Machine-learning estimates for real and hypothetical materials (not first-principles results)

junction between AlAsSb (87.5% Sb) and AlAsSb (81.25% Sb), pseudomorphic on InAs(110) / ML-HSE06 with spin–orbit coupling (remark: this method failed a lab check) / valence-band offset (AlAs0.125Sb0.875 minus AlAs0.1875Sb0.8125): 0.04 eV
junction between InGaAs (12.5% In) and In0.25Al0.6875Ga0.0625As, pseudomorphic on In0.5625Ga0.4375As(001) / ML-HSE06 with spin–orbit coupling (remark: this method failed a lab check) / valence-band offset (In0.125Ga0.875As minus In0.25Al0.6875Ga0.0625As): 0.42 eV
Si0.09375Ge0.90625/Si0.21875Ge0.78125 on Ge(110) / ML-HSE06 with spin–orbit coupling (remark: this method failed a lab check) / valence-band offset (Si0.09375Ge0.90625 minus Si0.21875Ge0.78125): 0.08 eV
Al0.125Ga0.875N/Mg0.375Cd0.25Zn0.375O on GaN(10−10) / ML-HSE06 with spin–orbit coupling (remark: this method failed a lab check) / valence-band offset (Al0.125Ga0.875N minus Mg0.375Cd0.25Zn0.375O): 0.16 eV
GaAs0.25P0.75/AlAs on GaP(001) / ML-HSE06 with spin–orbit coupling (remark: this method failed a lab check) / valence-band offset (GaAs0.25P0.75 minus AlAs): 0.10 eV
junction between InAsP (62.5% P) and In0.125Al0.6875Ga0.1875As0.625Sb0.375, pseudomorphic on Al0.5Ga0.5As0.25Sb0.75(001) / ML-HSE06 with spin–orbit coupling (remark: this method failed a lab check) / valence-band offset (InAs0.375P0.625 minus In0.125Al0.6875Ga0.1875As0.625Sb0.375): -0.29 eV
junction between Ge and AlGaAs (68.75% Al), pseudomorphic on Al0.125Ga0.875P(001) / ML-HSE06 with spin–orbit coupling (remark: this method failed a lab check) / valence-band offset (Ge minus Al0.6875Ga0.3125As): 1.09 eV
GaAs/InAs0.25P0.75 on GaAs(110) / ML-HSE06 with spin–orbit coupling (remark: this method failed a lab check) / valence-band offset (GaAs minus InAs0.25P0.75): 0.02 eV
junction between Ge and Al0.1875Ga0.8125As0.75P0.25, pseudomorphic on Si0.25Ge0.75(110) / ML-HSE06 with spin–orbit coupling (remark: this method failed a lab check) / valence-band offset (Ge minus Al0.1875Ga0.8125As0.75P0.25): 0.86 eV
junction between Hg0.0625Zn0.6875Cd0.25Se and GaAs, pseudomorphic on In0.375Al0.625As(001) / ML-HSE06 with spin–orbit coupling (remark: this method failed a lab check) / valence-band offset (Hg0.0625Zn0.6875Cd0.25Se minus GaAs): -0.87 eV
junction between In0.1875Ga0.8125As0.75P0.25 and In0.0625Al0.9375As0.9375Sb0.0625, pseudomorphic on GaAs(110) / ML-HSE06 with spin–orbit coupling (remark: this method failed a lab check) / valence-band offset (In0.1875Ga0.8125As0.75P0.25 minus In0.0625Al0.9375As0.9375Sb0.0625): 0.27 eV
junction between InAs and In0.1875Al0.8125As0.75Sb0.25, pseudomorphic on AlAs0.375Sb0.625(001) / ML-HSE06 with spin–orbit coupling (remark: this method failed a lab check) / valence-band offset (InAs minus In0.1875Al0.8125As0.75Sb0.25): 0.14 eV